Estimates, from a fitted model

For each compound: ML-estimated band gap [electron volts]; ML-estimated Debye temperature [kelvin]
CeTe0.5SbS1.5Br2 is 1.65, 177
MoPtO4 is 1.46, 327
Nb2PdSe0.6S5.4 is 0.76, 260
SrAs2Se4 is 1.57, 188
BSe is 2.78, 341
Sr0.8Ba1.2SmInSe5 is 2.21, 210
ZnCu1.1Ag0.9SnSe4 is 1.00, 219
Ca2.96Eu0.04Al2O6 is 6.10, 602
Zn0.75Mg0.25MoO4 (zinc magnesium molybdenum oxide) is 3.86, 366
K2TiRb2S4 (potassium titanium rubidium sulfide) is 2.98, 186
Ca0.62Cd0.38RuO3 (calcium cadmium ruthenium oxide) is 0.22, 452
Tm4Sn1.9Ti0.1S3O7 is 2.69, 362
LiMgGaH6 (lithium magnesium gallium hydride) (P321, trigonal) is 4.05, 458
ZrGa2SiSnS8 is 2.32, 262
intermetallic Al0.25Ga2.75Fe is 0.40, 400
GaCdO2 (gallium cadmium oxide) is 2.43, 341